Machine-learning estimates, not calculations

theta-Al2O3 [C2/m], Sc on Al's site next to interstitial Fe
functional: ML-predicted hybrid DFT (HSE06)
remark: shallow levels aren't counted
(3+/2+) triple donor level above the valence band: 0.67 eV

WS2 [P63/mmc], Li migration by the interstitial mechanism, bulk 2H, charge +1
functional: estimated DFT (r2SCAN)
migration barrier: 0.65 eV

ZnTe [F-43m], Re on Zn's site next to interstitial H
functional: ML-predicted hybrid DFT (HSE06)
complex binding energy ((Re_Zn-Hᵢ)[1−] formed from Re_Zn[0] + Hᵢ[1−], > 0 is attractive): 0.41 eV

wurtzite aluminum nitride, W–Al defect pair (W_Al–Alᵢ)
functional: ML-predicted hybrid DFT (HSE06)
complex binding energy ((W_Al-Alᵢ)[2+] formed from W_Al[1+] + Alᵢ[1+], > 0 is attractive): 1.87 eV

zinc-blende InP [F-43m], La on In's site next to interstitial Be
functional: ML-estimated hybrid DFT (HSE06)
complex binding energy ((La_In-Beᵢ)[2+] formed from La_In[0] + Beᵢ[2+], > 0 is attractive): 0.22 eV

ZrO2 [P42/nmc], S migration by the vacancy mechanism, tetragonal, on O's site, paired with a vacancy of O, charge +2
functional: ML-DFT (r2SCAN)
migration barrier: 1.58 eV

4H-silicon carbide [P6₃mc], S–Co defect pair (S_C–Coᵢ)
functional: estimated hybrid DFT (HSE06)
complex binding energy ((S_C-Coᵢ)[3+] formed from S_C[2+] + Coᵢ[1+], > 0 is attractive): -1.23 eV

wurtzite gallium(III) nitride [P6₃mc], Sb–Y defect pair (Sb_Ga–Y_Ga)
functional: surrogate hybrid DFT (HSE06)
remark: shallow levels aren't counted
(2+/1+) double donor level above the valence band: 3.19 eV

β-Ga2O3 [C2/m], Cl on O's site next to Sr on Ga's site
functional: ML-predicted hybrid DFT (HSE06)
remark: shallow levels aren't counted
(2+/1+) double donor level above the valence band: 0.43 eV

ferroelectric orthorhombic hafnium dioxide, Lu–Lu defect pair (Lu_Hf–Lu_Hf)
functional: ML-estimated hybrid DFT (HSE06)
complex binding energy ((Lu_Hf-Lu_Hf)[2+] formed from Lu_Hf[1+] + Lu_Hf[1+], > 0 is attractive): 0.69 eV

CuAu-I ordered In₀.₅Ga₀.₅As [P-4m2], Sc–Be defect pair (Sc_In–Beᵢ), ordered alloy structure
functional: estimated hybrid DFT (HSE06)
complex binding energy (neutral pair from neutral constituents, > 0 is attractive): 0.09 eV

ordered zinc-blende Si₀.₅Ge₀.₅ [F-43m], Alᵢ diffusion, +3 charge state
functional: ML-estimated DFT (r2SCAN)
migration barrier: 0.95 eV

carbon [Fd-3m], Ge–Ni defect pair (Ge_C–Niᵢ)
functional: ML-estimated hybrid DFT (HSE06)
complex binding energy (n-type limit, EF = Ec, > 0 is attractive): 0.63 eV

hafnon (hafnium orthosilicate), Be–H defect pair (Be_Hf–Hᵢ)
functional: ML-estimated hybrid DFT (HSE06)
complex binding energy ((Be_Hf-Hᵢ)[3−] formed from Be_Hf[2−] + Hᵢ[1−], > 0 is attractive): -0.71 eV

cubic scandium(III) oxide, Ca–Y defect pair (Ca_Sc–Y_Sc)
functional: ML-hybrid DFT (HSE06)
complex binding energy ((Ca_Sc-Y_Sc)[1+] formed from Ca_Sc[1+] + Y_Sc[0], > 0 is attractive): 0.28 eV

zinc-blende boron arsenide, P–K defect pair (P_B–Kᵢ)
functional: ML-hybrid DFT (HSE06)
complex binding energy (neutral pair from neutral constituents, > 0 is attractive): 0.5 eV